# ML estimates for known or invented materials (not simulated directly)

We ran ML-DFT-r2SCAN on rhombohedral Y2HfPdO6 [R-3m] and found that its crystal density is 7.08 g/cm3.
When monoclinic Al5H3 [P21/m] is calculated with ML-DFT-r2SCAN, the crystal density is 2.16 g/cm3.
We ran ML-DFT-r2SCAN on monoclinic Ac5PtO5 [C2/m] and found that its crystal density is 9.3 g/cm3.
When trigonal CsNaAg2Te2 [P-3m1] is calculated with ML-r²SCAN+rVV10, the crystal density is 5.62 g/cm3.
We ran ML-DFT-r2SCAN on monoclinic Gd4HBr2N2 [C2/c] and found that its crystal density is 7.66 g/cm3.
When triclinic MgCo2O4 [P1] is calculated with ML-r²SCAN+U+rVV10, the crystal density is 5.15 g/cm3.
When trigonal Ta7C3O6 [P-31m] is calculated with ML-DFT-r2SCAN, the crystal density is 11.9 g/cm3.
When SrGa3Zn2 [P6/mmm] is calculated with ML-DFT-r2SCAN, the crystal density is 6.09 g/cm3.